Approximate values: calculated results with some random noise added.

Within approximate hybrid DFT (HSE06), the pair binding energy (neutral defects, > 0 is attractive) for magnesium-site sodium complexed with oxygen-site fluorine in rock-salt MgO comes to 7.70 eV.
Within the approximate hybrid DFT (HSE06) approximation, the metastable (2+/+) level's depth below the conduction band minimum for hafnium-site lanthanum complexed with hafnium-site lanthanum in ordered Hf0.5Zr0.5O2 (Pc, monoclinic, ordered alloy) (remark: the host may rearrange around La_Hf–La_Hf(+2); La_Hf–La_Hf can rearrange into a lower defect) takes the value about 4.82 eV.
For an oxygen vacancy complexed with oxygen-site nitrogen in anatase TiO2 (remark: a level of N_O–v_O may be missing), the metastable (5+/4+) level's depth below the conduction band minimum at the approximate hybrid DFT (HSE06) level of theory is about 1.6 eV.
Our approximate hybrid DFT (HSE06) estimate of the metastable (+/0) level relative to the valence band maximum for hafnium-site titanium complexed with oxygen-site sulfur in monoclinic HfO2 (P21/c, monoclinic) is about 1.50 eV.
Checked the approximate r2SCAN+rVV10 with HSE06 band edges ΔE_c (film relative to the substrate) for KNdS2 (0001) on a BaSiF6 (11-20) substrate (remark: 4f levels left out) and got 0.58 eV.
The approximate hybrid DFT (HSE06) value of the pair binding energy (neutral defects, > 0 is attractive) for C on Si's site next to vanadium (V, which isn't a vacancy) on Si's site in 4H-SiC (P63mc) is about 0.5 eV.
Question: For C on O's site next to Ca on Hf's site in monoclinic HfO2 (P21/c), what is the lowest energy found at a separation of 4.92 Å relative to the nearest-neighbor pair (charge state -4) in approximate DFT (r2SCAN)? Answer: about -0.8 eV.
Checked the approximate DFT (r2SCAN) monovacancy formation energy for vacancy-mediated ruthenium diffusion on the silver sublattice in fcc Ag (Fm-3m, cubic) and got about 1.12 eV.
What does approximate r2SCAN with HSE06 band edges give for the p-type SBH of Rh on amorphous HfO2 (remark: a learned potential made the glass; doubtful)? 3.25 eV.
The value we adopt for the approximate hybrid DFT (HSE06) metastable (+/0) level's depth below the conduction band minimum of Hf on Zr's site next to N on O's site in monoclinic ZrO2 (P21/c) is 3.8 eV.
For the Na interstitial at the interface between Ge and the Si(001) substrate (areal density 1.69 × 10¹⁴ cm⁻²), the energy of segregation from the germanium interior to the interface expected from approximate DFT (r2SCAN) is about -0.10 eV.
Approximate r2SCAN+rVV10 with HSE06 band edges predicts the ΔE_v (bottom layer relative to the top layer) for antimonene on ZnPS3 (remark: this method failed a lab check: barrier for holes) to be -2.3 eV.
Entry for monolayer MoTeS stacked on monolayer PtTe2 (remark: unreliable, as it has next to no gap): approximate r2SCAN+rVV10 with HSE06 band edges ΔE_c (top layer relative to the bottom layer) = about -0.34 eV.
If you need the pair binding energy ((Li_Al-Zn_Al)′ formed from Li_Al^× + Zn_Al′, > 0 is attractive) for aluminum-site zinc complexed with aluminum-site lithium in wurtzite AlN, approximate PBE0 gives about -0.01 eV.
